Machine-learning estimates, not calculations

surrogate r2SCAN+rVV10 run on MoB (001) on an AgTaF6 (001) substrate (remark: this method failed a lab check: work of separation) finished: interfacial work of separation = 1 J m-2
surrogate r2SCAN+rVV10 run on P63/mmc TiSe(10-10) on F-43m BAs(110) (remark: this method failed a lab check: work of separation) finished: interfacial work of separation = 0.8 J m-2
surrogate r2SCAN+rVV10 run on AgMg(110) on Ni2Si(210) (Co2Si structure) (remark: this method has passed no lab check, and failed one on pairs that react) finished: interfacial work of separation = 2.6 J m-2
surrogate r2SCAN+rVV10 run on Sr (111)/LaOCl (001) (remark: this method failed a lab check: a work of adhesion's change between two substrates) finished: interfacial work of separation = 0.4 J m-2
surrogate r2SCAN+rVV10 run on Cu (100) on a MnAs (10-10) substrate finished: interfacial work of separation = 2 J m-2
surrogate r2SCAN+rVV10 run on YPt2 (111) on a Li2O (111) substrate (remark: this method failed a lab check: work of separation) finished: interfacial work of separation = 1.7 J m-2
surrogate r2SCAN+rVV10 run on ScAl3 (100) on a HfN (100) substrate finished: interfacial work of separation = 2 J m-2
surrogate r2SCAN+rVV10 run on CuAu (101)/VC (110) (remark: this method has passed no lab check, and failed one on pairs that react) finished: interfacial work of separation = 3.1 J m-2